{"formula": "Rh9AuAl2", "sg": "P4/mmm", "xc": "ML-r²SCAN", "electronic DOS at the Fermi energy [per eV per atom]": 1.0}
{"formula": "Ti21NbAl7Tc14", "sg": "P2/c", "xc": "ML-r²SCAN", "electronic DOS at the Fermi energy [per eV per atom]": 0.59}
{"formula": "KRb3Ba2Ca2Cu2Ag", "sg": "P3m1", "xc": "ML-r²SCAN", "electronic DOS at the Fermi energy [per eV per atom]": 0.65}
{"formula": "BaAl2As2", "sg": "P6_3/mmc", "xc": "ML-r²SCAN+rVV10", "electronic DOS at the Fermi energy [per eV per atom]": 0.026}
{"formula": "La3Sb2P", "sg": "Immm", "xc": "ML-r²SCAN+rVV10", "electronic DOS at the Fermi energy [per eV per atom]": 0.065}
{"formula": "Y2Au3Si", "sg": "Fmmm", "xc": "ML-r²SCAN", "electronic DOS at the Fermi energy [per eV per atom]": 0.47}
{"formula": "SrMnFeSb2", "sg": "I-4m2", "xc": "ML-r²SCAN", "electronic DOS at the Fermi energy [per eV per atom]": 0.08}
{"formula": "EuV(PO4)2", "sg": "C2/m", "xc": "ML-r²SCAN+U", "electronic DOS at the Fermi energy [per eV per atom]": 0.54}
{"formula": "CaHfAg10", "sg": "P3m1", "xc": "ML-r²SCAN", "electronic DOS at the Fermi energy [per eV per atom]": 0.46}
{"formula": "Y2LaRh", "sg": "Pnma", "xc": "ML-r²SCAN", "electronic DOS at the Fermi energy [per eV per atom]": 0.9}
{"formula": "Sc4Al4CoSn3IrRh3", "sg": "Cmmm", "xc": "ML-r²SCAN", "electronic DOS at the Fermi energy [per eV per atom]": 0.36}
{"formula": "Cu3Ag5Ge2Os2Rh3", "sg": "P-1", "xc": "ML-r²SCAN", "electronic DOS at the Fermi energy [per eV per atom]": 0.42}
{"formula": "BaNi5InP2", "sg": "P4/mmm", "xc": "ML-r²SCAN", "electronic DOS at the Fermi energy [per eV per atom]": 0.63}
{"formula": "Ac36Fe20Bi3Sb2", "sg": "P2_13", "xc": "ML-r²SCAN", "electronic DOS at the Fermi energy [per eV per atom]": 0.66}
{"formula": "LaMgPd2Al2", "sg": "P-3m1", "xc": "ML-r²SCAN", "electronic DOS at the Fermi energy [per eV per atom]": 0.59}
{"formula": "Pd5Se2", "sg": "C2/c", "xc": "ML-r²SCAN", "electronic DOS at the Fermi energy [per eV per atom]": 0.58}